| crystal | method | remark | work of separation [J/m²] |
|---|---|---|---|
| cubic RbBr(110)/perovskite LaLuO3(100) interface | ML-r2SCAN+rVV10 | this method failed a lab check | 0.58 |
| Cmcm DyCl3(001) on P-6m2 GaSe(0001) | ML-r2SCAN+rVV10 | this method failed a lab check | 0.16 |
| F-43m InAs(110) on P63mc ZnO(0001)A | ML-r2SCAN+rVV10 | this method failed a lab check | 1.29 |
| hexagonal NdGa2(0001)/cubic C(110) interface | ML-r2SCAN+rVV10 | this method failed a lab check | 3.79 |
| F-43m ZnS(110) on Pm-3m SrTiO3(100), fit 2 | ML-r2SCAN+rVV10 | this method failed a lab check | 0.62 |
| P42/mnm CrO2(110) on Fm-3m BaSe(100), fit 2 | ML-r2SCAN+rVV10 | this method failed a lab check | 0.88 |
| rhombohedral BaTiF6(11-20)/hexagonal MoTe2(0001) interface | ML-r2SCAN+rVV10 | this method failed a lab check | 0.21 |
| hexagonal PtSn(10-10)/cubic ScPd3(110) interface, lattice match 3 | ML-r2SCAN+rVV10 | this method failed a lab check | 2.96 |
| rhombohedral Ba3W2O9(11-20)/tetragonal Ba3SiO5(112) interface, lattice match 2 | ML-r2SCAN+rVV10 | this method failed a lab check | 1.17 |
| rhombohedral BaTiO3(11-20)/cubic InSb(100) interface | ML-r2SCAN+rVV10 | this method failed a lab check | 0.58 |
| bcc Li(100)/cubic ZrRh3(110) interface | ML-r2SCAN+rVV10 | this method failed a lab check | 2.84 |
| AlB2-type ThNi2(10-10)/hexagonal NiSb(10-10) interface | ML-r2SCAN+rVV10 | this method failed a lab check | 3.07 |
| Fm-3m RbH(100) on I4/mmm Sr3Ti2O7(001) | ML-r2SCAN+rVV10 | this method failed a lab check | 0.60 |
| P63mc ZnS(0001)B [4H polytype] on F-43m GaAs(110) | ML-r2SCAN+rVV10 | this method failed a lab check | 0.80 |
| rhombohedral NdAlO3(0001)/MAX-phase Ti2GaN(10-10) interface | ML-r2SCAN+rVV10 | this method failed a lab check | 1.37 |
| Heusler Co2FeSi(100)/rock-salt HoS(100) interface | ML-r2SCAN+rVV10 | this method failed a lab check | 2.53 |
| P42/mbc SeO2(100) on Fm-3m Mg2Sn(111) | ML-r2SCAN+rVV10 | this method failed a lab check | 1.21 |
| cubic Li3Sb(110)/hexagonal MoTe2(0001) interface | ML-r2SCAN+rVV10 | this method failed a lab check | 0.32 |
| orthorhombic CaAg(111)/cubic BaSnO3(110) interface | ML-r2SCAN+rVV10 | this method failed a lab check | 2.26 |
| cubic GaSb(110)/chalcopyrite CuInTe2(001) interface | ML-r2SCAN+rVV10 | this method failed a lab check | 0.89 |
| P42/n Nb3Si(100) on Pnma PdSi(011) | ML-r2SCAN+rVV10 | this method failed a lab check | 3.66 |
| P-4m2 HgCdTe2(100) [zincblende (110)] on Pm-3m BaZrO3(100) | ML-r2SCAN+rVV10 | this method failed a lab check | 0.48 |
| monoclinic CuAl(001)/orthorhombic CaZrO3(001) interface | ML-r2SCAN+rVV10 | this method failed a lab check | 1.59 |
| P42/mnm IrO2(100) on P-6m2 WC(10-10), fit 4 | ML-r2SCAN+rVV10 | this method failed a lab check | 3.54 |
| P63/mmc C(0001) on P63/m Ba4Ta2O9(10-10) | ML-r2SCAN+rVV10 | this method failed a lab check | 0.26 |
| orthorhombic V3B4(001)/trigonal Ag2BaS2(0001) interface | ML-r2SCAN+rVV10 | this method failed a lab check | 2.13 |
| rhombohedral PtTe(0001)/orthorhombic NiGe(001) interface | ML-r2SCAN+rVV10 | this method failed a lab check | 1.07 |
| rhombohedral MgAl2Se4(0001)/tetragonal Ta2Ni(211) interface, lattice match 4 | ML-r2SCAN+rVV10 | this method failed a lab check | 1.22 |
| cubic TiN(100)/cubic Si(111) interface | ML-r2SCAN+rVV10 | this method failed a lab check | 1.69 |
| monoclinic Te2O5(001)/cubic Si(111) interface, lattice match 2 | ML-r2SCAN+rVV10 | this method failed a lab check | 2.65 |
| P63/mmc Mg(10-10) on P312 SrGeTeO6(0001) | ML-r2SCAN+rVV10 | this method failed a lab check | 1.59 |
| tetragonal Ca2ZnN2(001)/fcc Cu(100) interface | ML-r2SCAN+rVV10 | this method failed a lab check | 1.43 |